| compound | symmetry | case | theory | remark | result |
|---|---|---|---|---|---|
| tetragonal Mg3 Pd12 Zr1 | P4/mmm | - | ML-r2SCAN | - | estimated bandgap 0.00 eV |
| orthorhombic In1 Mg1 Zr4 | Cmmm | Zr–In exchange defect, charge: 0 | ML-r2SCAN | - | close anti-site pair energy 0.80 eV |
| orthorhombic Au1 Be13 Nb1 Ra1 | Amm2 | - | ML-r2SCAN | - | formation energy -0.02 eV atom⁻¹ |
| crystalline Nb3Pb/alumina interface | - | - | ML-r2SCAN | a learned potential made the glass | unrelaxed W_sep 1.80 J/m^2 |
| amorphous 75SnO2-25GeO2 (mol%) | - | - | ML-r2SCAN | a learned potential made the glass | low-frequency dielectric constant 13.3 |
| β-Al0.5Ga1.5O3/β-Al0.75In0.25GaO3 on β-Al0.25Ga1.75O3(010) | - | - | an ML model of a dielectric-dependent hybrid + SOC | this method failed a lab check | ΔEv (first layer relative to the second layer) 0.04 eV |
| orthorhombic F6 Hf1 Pb1 | Cmme | temp. 300 K | ML-r2SCAN | - | phonon thermal conductivity of the isotopically pure crystal 1.41 W/mK |
| rhombohedral Cd1 Cs1 K1 O4 Ti1 | R3 | - | ML-DD-r2SCANH with spin-orbit coupling | - | estimated bandgap 6.12 eV |